Estimates, from a fitted model

For each compound: ML-estimated work function [eV]; ML-estimated volume per atom [Å³]; ML-estimated highest phonon frequency [meV]
ZrTa2 3.6 20 26
C3Si2Ti5 4.4 12.3 83
Eu5Si4 2.9 27 37
TlIn0.7Sb0.3Te2 (space group #166) 4.8 33 20
TiMo3S8 5.7 17.8 56
KFeP 2.4 22 49
Ba0.62Sr0.38TiO3 (space group Pm-3m) 4.3 12.4 77
AsO4W 5.5 13.5 120